Properties predicted by machine learning (not calculations).

formula & space group & system & method & E_surf [J m⁻²] \\
\hline
Zn2Pd3Mg3 & Immm, No. 71 & (101) face & ML-r2SCAN & 1.26 \\
Nb3B2C2 & P-4m2, No. 115 & (110) face & ML-r2SCAN & 1.83 \\